Machine-learning estimates (not first-principles results)

MoN2 (P-6m2), Ge on N's site by an ML model of the study of a defect (r2SCAN, against HSE06's band edges) (remark: further charges may be stable) => E_f(defect) at EF = (EV + EC)/2 for the most favorable chemical potentials 5.62 eV
WMoO6 (Amm2), Cl on O's site, in the growth that favours it most by ML-r2SCAN with HSE06 band edges (remark: further charges may be stable) => defect formation energy E^f for a mid-gap Fermi level 0.45 eV
CsRbInSb2 (Pnma), Rb-site vacancy (V_{Rb}), Δμ at the growth limit of lowest defect ΔHf by ML-r2SCAN with HSE06 band edges (remark: further charges may be stable) => defect formation energy E^f for a mid-gap Fermi level 0.57 eV
Cu2HgGeSeS3 (Cm), Ni on Cu's site, in the growth that favours it most by ML-r2SCAN with HSE06 band edges (remark: further charges may be stable) => defect formation energy E^f for a mid-gap Fermi level 0.49 eV
CaZnGe2O6 (C2/c), O-site vacancy (V_{O}), Δμ at the growth limit of lowest defect ΔHf by ML-r2SCAN with HSE06 band edges (remark: further charges may be stable) => defect formation energy E^f for a mid-gap Fermi level 0.51 eV
Sr2InTaO6 (C2/m), Ta-site Ti (Ti_{Ta}), Δμ at the growth limit of lowest defect ΔHf by ML-r2SCAN with HSE06 band edges (remark: further charges may be stable) => defect formation energy E^f for a mid-gap Fermi level -0.30 eV
CuF3 (C2/c), F-site vacancy (V_{F}) by an ML model of the study of a defect (r2SCAN, against HSE06's band edges) (remark: further charges may be stable) => E_f(defect) at EF = (EV + EC)/2 for the most favorable chemical potentials 0.46 eV
GaSeS (Fmmm), Se on the Ga site (Se_{Ga}), Δμ at the growth limit of lowest defect ΔHf by ML-r2SCAN+rVV10 with HSE06 band edges (remark: further charges may be stable) => defect formation energy E^f for a mid-gap Fermi level 1.14 eV
PbTiO3 (Imma), Pb vacancy, in the growth that favours it most by ML-r2SCAN with HSE06 band edges (remark: further charges may be stable) => defect formation energy E^f for a mid-gap Fermi level 0.07 eV
Ba2GaGeN (P21/m), N-site Te (Te_{N}), Δμ at the growth limit of lowest defect ΔHf by ML-r2SCAN+rVV10 with HSE06 band edges (remark: further charges may be stable) => defect formation energy E^f for a mid-gap Fermi level 2.17 eV
ReTe2 (P-1), Cl interstitial (Cl_{i}) by an ML model of the study of a defect (r2SCAN+rVV10, against HSE06's band edges) (remark: further charges may be stable) => E_f(defect) at EF = (EV + EC)/2 for the most favorable chemical potentials 2.34 eV
MgGeO3 (C2/c), O-site Cl (Cl_{O}), Δμ at the growth limit of lowest defect ΔHf by ML-r2SCAN with HSE06 band edges (remark: further charges may be stable) => defect formation energy E^f for a mid-gap Fermi level 1.46 eV
Mg2InPN4 (Pmn21), Mg on the In site (Mg_{In}), Δμ at the growth limit of lowest defect ΔHf by ML-r2SCAN with HSE06 band edges (remark: further charges may be stable) => defect formation energy E^f for a mid-gap Fermi level 0.35 eV
BaHgSnS4 (Ama2), Hg on the Sn site (Hg_{Sn}), Δμ at the growth limit of lowest defect ΔHf by ML-r2SCAN with HSE06 band edges (remark: further charges may be stable) => defect formation energy E^f for a mid-gap Fermi level 1.41 eV
Rb2Te3 (Pnma), Te-site Sb (Sb_{Te}), Δμ at the growth limit of lowest defect ΔHf by ML-r2SCAN+rVV10 with HSE06 band edges (remark: further charges may be stable) => defect formation energy E^f for a mid-gap Fermi level 0.61 eV
Ga2AsP (I-42d), interstitial H by an ML model of the study of a defect (r2SCAN+rVV10, against HSE06's band edges) (remark: further charges may be stable) => E_f(defect) at EF = (EV + EC)/2 for the most favorable chemical potentials 2.22 eV
Cu3Ga3Te4Se2 (C2), Te-site Sb (Sb_{Te}), Δμ at the growth limit of lowest defect ΔHf by ML-r2SCAN+rVV10 with HSE06 band edges (remark: further charges may be stable) => defect formation energy E^f for a mid-gap Fermi level 0.41 eV
RbH2I3O9 (P1), O on the I site (O_{I}), Δμ at the growth limit of lowest defect ΔHf by ML-r2SCAN with HSE06 band edges (remark: further charges may be stable) => defect formation energy E^f for a mid-gap Fermi level 2.46 eV
Ca2CuZn2P3 (P63/mmc), Zn-site Co (Co_{Zn}), Δμ at the growth limit of lowest defect ΔHf by ML-r2SCAN with HSE06 band edges (remark: further charges may be stable) => defect formation energy E^f for a mid-gap Fermi level 0.17 eV
SbO(AsO4) (P212121), Sb-site Si (Si_{Sb}), Δμ at the growth limit of lowest defect ΔHf by ML-r2SCAN with HSE06 band edges (remark: further charges may be stable) => defect formation energy E^f for a mid-gap Fermi level 2.40 eV
Cu2WS4 (I-42m), S-site Br (Br_{S}), Δμ at the growth limit of lowest defect ΔHf by ML-r2SCAN+rVV10 with HSE06 band edges (remark: further charges may be stable) => defect formation energy E^f for a mid-gap Fermi level 1.61 eV
Sr2AlNbO6 (I4/m), Al on Nb's site, in the growth that favours it most by ML-r2SCAN with HSE06 band edges (remark: further charges may be stable) => defect formation energy E^f for a mid-gap Fermi level -0.62 eV
chalcopyrite GaAlN2, N-site O (O_{N}), Δμ at the growth limit of lowest defect ΔHf by ML-r2SCAN with HSE06 band edges (remark: further charges may be stable) => defect formation energy E^f for a mid-gap Fermi level 0.31 eV
tetragonal ZrO2, Zr-site Nb (Nb_{Zr}), Δμ at the growth limit of lowest defect ΔHf by ML-r2SCAN with HSE06 band edges (remark: further charges may be stable) => defect formation energy E^f for a mid-gap Fermi level -0.01 eV
In3Ga5O12 (Ia-3d), Al interstitial (Al_{i}) by an ML model of the study of a defect (r2SCAN, against HSE06's band edges) (remark: further charges may be stable) => E_f(defect) at EF = (EV + EC)/2 for the most favorable chemical potentials -0.93 eV
CdP2 (I4122), P-site Si (Si_{P}), Δμ at the growth limit of lowest defect ΔHf by ML-r2SCAN with HSE06 band edges (remark: further charges may be stable) => defect formation energy E^f for a mid-gap Fermi level 1.50 eV
Mg2B24N (P-4n2), N-site O (O_{N}), Δμ at the growth limit of lowest defect ΔHf by ML-r2SCAN with HSE06 band edges (remark: further charges may be stable) => defect formation energy E^f for a mid-gap Fermi level 0.68 eV
LiCdTeCl (I212121), Cl-site S (S_{Cl}) by an ML model of the study of a defect (r2SCAN+rVV10, against HSE06's band edges, with one trapped carrier's self-interaction removed) (remark: further charges may be stable) => E_f(defect) at EF = (EV + EC)/2 for the most favorable chemical potentials 0.58 eV
KSb (P21/c), Sb-site C (C_{Sb}), Δμ at the growth limit of lowest defect ΔHf by ML-r2SCAN+rVV10 with HSE06 band edges (remark: further charges may be stable) => defect formation energy E^f for a mid-gap Fermi level 3.76 eV
Ga4TiO8 (C2/m), Ti-site Nb (Nb_{Ti}), Δμ at the growth limit of lowest defect ΔHf by ML-r2SCAN with HSE06 band edges (remark: further charges may be stable) => defect formation energy E^f for a mid-gap Fermi level -0.60 eV
Sc3IrO6 (R-3), Sb interstitial (Sb_{i}) by an ML model of the study of a defect (r2SCAN, against HSE06's band edges) (remark: further charges may be stable) => E_f(defect) at EF = (EV + EC)/2 for the most favorable chemical potentials 6.15 eV
antifluorite Be2Si, Be-site vacancy (V_{Be}), Δμ at the growth limit of lowest defect ΔHf by ML-r2SCAN with HSE06 band edges (remark: further charges may be stable) => defect formation energy E^f for a mid-gap Fermi level 0.55 eV